Ni3P(110) deposited on NaI(100) / ML-r2SCAN+rVV10 with HSE06 band edges (remark: this method failed a lab check) / electron barrier: 2.04 eV
Ba2Lu2O5 (Ima2) / ML-r²SCAN / electron effective mass: 0.56 m_e
MgIn/3C-SiC(110) Schottky contact / ML-r2SCAN with HSE06 band edges (remark: this method failed a lab check) / electron barrier: 0.72 eV
KRb2PaGe2Te6 (P21) / ML-r²SCAN / electronic permittivity by r2SCAN: 7.10